Within ML-r2SCAN+rVV10, P-3m1 PtSe2(0001) on I4/mcm Ni2B(101), fit 4 is found to have a V_CPD of -0.07 eV.
Within ML-r2SCAN+rVV10, Cmce Ga(100) on Pm-3m ScRh3(100) is found to have a V_CPD of -0.48 eV.
Within ML-r2SCAN+rVV10, ThSe(100) [Fm-3m] on TiAl(110) [P4/mmm] is found to have a V_CPD of -1.48 eV.
TiSi(001) [Pnma] on Tb(0001) [P6_3/mmc] was studied in ML-r2SCAN+rVV10, where its V_CPD equals 0.64 eV.
Within ML-r2SCAN+rVV10, P-3m1 Ta2C(0001) on P63/mmc Zr3Al3C5(0001) is found to have a V_CPD of 2.01 eV.
CuAl2(211) [I4/mcm] on Nb5N6(10-10) [P6_3/mcm] was studied in ML-r2SCAN+rVV10, where its V_CPD equals 0.88 eV.
Within ML-r2SCAN+rVV10, WSi2(001) [I4/mmm] on Co2MnGe(110) [Fm-3m] is found to have a V_CPD of -0.10 eV.
VNi3(101) [I4/mmm] on Bi(0001) [R-3m] was studied in ML-r2SCAN+rVV10, where its V_CPD equals 0.47 eV.
In(001) [I4/mmm] on Mo2B(001) [I4/mcm] was studied in ML-r2SCAN+rVV10, where its V_CPD equals -0.89 eV.
Within ML-r2SCAN+rVV10, LaZn(110) [Pm-3m] on Pd(110) [Fm-3m] is found to have a V_CPD of -1.72 eV.
Fe(100) [Im-3m] on PdCoO2(0001) [R-3m] was studied in ML-r2SCAN+rVV10, where its V_CPD equals -0.77 eV.
Within ML-r2SCAN+rVV10, LaZn(111) [Pm-3m] on CoSi2(111) [Fm-3m] is found to have a V_CPD of -2.12 eV.
ScSi(001) [Cmcm] on TaP(001) [I4_1md] was studied in ML-r2SCAN+rVV10, where its V_CPD equals -0.85 eV.
Within ML-r2SCAN+rVV10, Ti3Se4(11-20) [P6_3/m] on TiN(100) [Fm-3m], lattice match 2 is found to have a V_CPD of 1.55 eV.
I4/m Ti5Se4(110) on Fm-3m Al(111) was studied in ML-r2SCAN+rVV10, where its V_CPD equals -0.55 eV.
TiN(100) [Fm-3m] on YSi2(101) [I4_1/amd] was studied in ML-r2SCAN+rVV10, where its V_CPD equals -0.89 eV.
I4/mmm In(001) on P4/mmm NbRu(111) was studied in ML-r2SCAN+rVV10, where its V_CPD equals -0.32 eV.
Within ML-r2SCAN+rVV10, Na(111) [Im-3m] on Nb3Au(111) [Pm-3n] is found to have a V_CPD of -1.51 eV.
Pm-3m ThTe(100) on Pm-3m PdCu3(111), fit 2 was studied in ML-r2SCAN+rVV10, where its V_CPD equals -1.10 eV.
Within ML-r2SCAN+rVV10, TaMoN(001) [P4/nmm] on Y5Ge3(10-10) [P6_3/mcm] is found to have a V_CPD of -0.37 eV.
Ac(100) [Fm-3m] on NdCd(100) [Pm-3m] was studied in ML-r2SCAN+rVV10, where its V_CPD equals -0.68 eV.
Within ML-r2SCAN+rVV10, Dy(10-10) [P6_3/mmc] on VAl3(112) [I4/mmm] is found to have a V_CPD of -0.87 eV.
Within ML-r2SCAN+rVV10, ZrRh3(111) [Pm-3m] on Pt(111) [Fm-3m], lattice match 2 is found to have a V_CPD of -1.28 eV.
TbTe(100) [Fm-3m] on Lu(10-10) [P6_3/mmc] was studied in ML-r2SCAN+rVV10, where its V_CPD equals -0.36 eV.
Within ML-r2SCAN+rVV10, CoSi2(111) [Fm-3m] on FePd(101) [P4/mmm], lattice match 2 is found to have a V_CPD of 0.52 eV.
Within ML-r2SCAN+rVV10, Fm-3m TaC(100) on Fm-3m Ir2P(110) is found to have a V_CPD of -1.54 eV.
Rh(110) [Fm-3m] on LaSn3(110) [Pm-3m] was studied in ML-r2SCAN+rVV10, where its V_CPD equals 0.65 eV.
Within ML-r2SCAN+rVV10, Cu(111) [Fm-3m] on Ti5Se4(110) [I4/m] is found to have a V_CPD of 1.34 eV.
I4/mmm Pt2Si(101) on P63/m Ti3Se4(10-10) was studied in ML-r2SCAN+rVV10, where its V_CPD equals 1.47 eV.
Hf5Si3(0001) [P6_3/mcm] on Nb3Al2C(100) [P4_132] was studied in ML-r2SCAN+rVV10, where its V_CPD equals -0.61 eV.
Within ML-r2SCAN+rVV10, Fm-3m Co2FeAl(110) on Pm-3m LaCd(110) is found to have a V_CPD of 1.51 eV.
Within ML-r2SCAN+rVV10, Sc5Ge3(10-10) [P6_3/mcm] on FeAl3Si2(110) [Pbcn], lattice match 3 is found to have a V_CPD of -1.08 eV.